Estimated by a model fitted to DFT

## monoclinic HfO2, B on the Hf sublattice and Mn substituting for Hf side by side
ML-estimated HSE06 results
association energy for B_Hf(-1) + Mn_Hf(+1) → B_Hf–Mn_Hf(0): 0.94 eV